# A fitted model's guesses for real and hypothetical materials (not simulated directly)

Q: What does ML-r²SCAN+U give for the neutral V(P) defect in O11P3Y2 [C2/c, #15] (under phosphorus-rich conditions)?
A: The ΔE_f is 10.46 eV.